Estimates for ideal, clean interfaces

According to ML-estimated r2SCAN+rVV10, I4/mcm Ta2Si(101) covered by P6/mmm LaGa2(10-11) has an ideal work of separation (W_sep) of 2.81 J m⁻².